LiAgGa2Te4 (I-4, No. 82) was studied in ML-r2SCAN, where its effective mass of holes equals 0.6 m_0.
a VNi3(112) (I4/mmm)/RbHoSe2(0001) (R-3m) junction, fit 2 was studied in ML-r2SCAN+rVV10 (remark: this method failed a lab check), where its interfacial work of separation equals 0.4 J/m2.
a film of CuS(0001) (P6_3/mmc) on BeAl2O4(101) (Pnma) was studied in ML-r2SCAN+rVV10 with HSE06 band edges (remark: this method failed a lab check), where its ΦBn equals 4.3 eV.
Within ML-r2SCAN+rVV10, melt-quenched amorphous Ga–In–Te (77 at.% Ga, 6 at.% In and 17 at.% Te) (remark: a learned potential made the glass) is found to have a ΔE_form of 0.0 eV per atom.
The (100) surface of Ti20In5C6N9 (P21) was studied in ML-r2SCAN+rVV10, where its work function φ equals 4.0 eV.
the CaSn3/4H-SiC(000-1) interface was studied in ML-r2SCAN with HSE06 band edges (remark: this method failed a lab check), where its ΦBn equals 2.5 eV.
Within ML-r2SCAN, MgSe2O7 (P-1, No. 2) is found to have a ΔHf of -1.1 eV per atom.
Within ML-HSE06 on a learned potential's paths, vacancy-mediated Se self-diffusion in MnSe (F-43m, No. 216) (ion charge: -2, path: the easiest) is found to have a barrier height for migration of 1.3 eV.
KHgIBr2 (P2_1/m, No. 11) was studied in ML-r2SCAN+rVV10, where its effective mass of electrons equals 0.5 m_0.
Within ML-r2SCAN with hybrid band edges, amorphous Ti0.9Sc0.1O1.95 deposited on InGaAs2 (remark: a learned potential made the glass; this method failed a lab check) is found to have an electron tunneling barrier of 1.5 eV.
CaMg2Sb2(0001) (P-3m1) with a CsAgO(110) (I4/m) overlayer was studied in ML-r2SCAN+rVV10 with HSE06 band edges, where its band offset VBM(CsAgO) − VBM(CaMg2Sb2) equals -2.5 eV.
an YRh2(111) (Fd-3m)/Ba3P2O8(0001) (R-3m) junction was studied in ML-r2SCAN+rVV10 (remark: this method failed a lab check), where its interfacial work of separation equals 1.3 J/m2.
Within ML-r2SCAN+rVV10 with HSE06 band edges, a film of CuAu(101) on YVO4(100) is found to have a ΦBn of 0.5 eV.
Ti2In5 on 3C-SiC(001) was studied in ML-r2SCAN with HSE06 band edges (remark: this method failed a lab check), where its ΦBn equals 0.4 eV.
Within ML-HSE06 with spin–orbit coupling, GaSb/Al0.9375Ga0.0625Sb on InP(001) (remark: this method failed a lab check) is found to have a band offset CBM(Al0.9375Ga0.0625Sb) − CBM(GaSb) of -0.1 eV.
Within ML-r2SCAN+rVV10, bilayer Mg2Al2Te5 (remark: this method failed a lab check) is found to have a work of adhesion of 0.23 J/m2.
melt-quenched amorphous hafnium aluminum niobium silicon oxide (Al/(Hf+Al+Nb+Si) = 0.34, Nb/(Hf+Al+Nb+Si) = 0.11, Si/(Hf+Al+Nb+Si) = 0.05) was studied in ML-r2SCAN with HSE06's shift (remark: a learned potential made the glass; this method failed a lab check), where its predicted band gap energy by the Tauc method equals 4.5 eV.
Within ML-r2SCAN, the (112) surface of TbCo2B2C (I4/mmm, No. 139) is found to have a surface energy γ of 1.9 J/m2.
The (010) surface of La2RuN3 (C2/c) was studied in ML-r2SCAN+rVV10, where its work function φ equals 2.5 eV.
Within ML-r2SCAN, Ta2Be3Zn (P6_3/mmc, No. 194) is found to have a modulus of rigidity (G) of 127 GPa.
Within ML-r2SCAN, Ba3Li6Al2Fe5Ge19 (P6/mmm, No. 191) is found to have a Drude plasma energy ħΩ_p of 1.7 eV.
Within ML-r2SCAN, TmCuB5O10 (Ibam, No. 72) is found to have an effective mass of electrons of 32 m_0.
beta-Sr2VO4 was studied in ML-r2SCAN+U+rVV10, where its effective mass of electrons equals 12 m_0.
Within ML-r2SCAN+rVV10, a RuB2(110) (Pmmn)/BaMg2P2(10-11) (P-3m1) junction (remark: this method failed a lab check) is found to have an interfacial work of separation of 1.2 J/m2.